A fitted model's guesses for materials that may not exist (not simulated directly).

Calculations on the (21-1) surface of ZnSeO4 [P21/c] with ML-r2SCAN yield an E_surf of 0.44 J/m2. With ML-r2SCAN, we obtain for the (30-31) surface of TaRu3 [P63/mmc] an E_surf of 2.71 J/m2. With ML-r2SCAN, we obtain for the (1 3 3) surface plane of Ge5 La3 [Fdd2] an E_surf of 0.76 J/m2. Calculations on the (-111) surface of Pb4Hf2Sb2O13 [P1] with ML-r²SCAN+rVV10 yield an E_surf of 1.29 J/m2. With ML-r2SCAN, we obtain for the (1 0 3) surface plane of N6 Ru1 W5 [I4/mmm] an E_surf of 2.32 J/m2. Calculations on the (110) surface of Ni3Ga [Pm-3m] with ML-r2SCAN yield an E_surf of 2.19 J/m2. With ML-r²SCAN+rVV10, we obtain for the (1 0 7) surface plane of Fe3 Ni1 [I4/mmm] an E_surf of 2.78 J/m2. With ML-r²SCAN+rVV10, we obtain for the (001) surface of CuZn2InTe2S2 [C2] an E_surf of 0.58 J/m2.